Estimated by a model fitted to DFT

Within ML-r2SCAN+rVV10, NiSb2 (101) grown on Cu2SnTe3 (010) is found to have an ideal work of separation of 0.77 J/m2. Within ML-r2SCAN+rVV10, AuSn4 (001) grown on SnSb2Te4 (0001) (remark: this method failed a lab check: work of separation) is found to have an ideal work of separation of 0.41 J/m2.